Estimated by a model fitted to DFT

- CoGa(110) on top of CdAs2(100): ML-estimated r²SCAN+rVV10 (remark: this method failed a lab check: work of separation) work of separation (WoS) 1.5 J/m2